Output of a DFT surrogate

When Ag2S4SnY in No. 10 is calculated with ML-r²SCAN, the elastic tensor component C33 is 104 GPa.
When a Mg2SiO4(100) [Pnma]/MnSe(100) [Fm-3m] heterostructure is calculated with ML-r2SCAN+rVV10 with HSE06 band edges, the conduction band step from MnSe to Mg2SiO4 is 0.94 eV.
We ran ML-r2SCAN+rVV10 on Cs3Na2GeP3 in Cmce and found that its valence-band density-of-states effective mass is 3.73 m_e.
We ran ML-HSE06 on Rb3Sc3Se8Zr in No. 166 and found that its estimated smallest direct band-gap energy Eg,dir is 1.90 eV.
We ran ML-r²SCAN on Co2Cu12P37Y3 in No. 204 and found that its bare conduction-electron plasma energy Ep is 1.89 eV.
We ran ML-r²SCAN on Ba2CuF6 in No. 12 and found that its ⟨ωph⟩ is 209 cm-1.
When Pd on In's site in InSb in P63mc is calculated with ML-r2SCAN+rVV10, against HSE06's band edges, the depth of the deepest CTL from the closest band edge is 0.136 eV.
We ran ML-r2SCAN with HSE06 band edges on the ZnSe(001)–AuSb2 interface (remark: this method failed a lab check) and found that its hole injection barrier is 1.06 eV.